Values estimated by a neural network for known or invented materials (not first-principles results)

We ran ML-r2SCAN meta-GGA on the Bi–Sc antisite pair in monoclinic Gd7LuSc7BiO24 (space group Cc) (charge: 0) and found that its energy cost of swapping two nearby atoms is 1.32 eV.